Surrogate-model predictions

wurtzite GaN in P63mc, single Be atom replacing Ga immediately neighbouring the Ni interstitial; ML-predicted HSE06; binding energy (positive if they attract) (Fermi level at the conduction band's bottom) 0.61 eV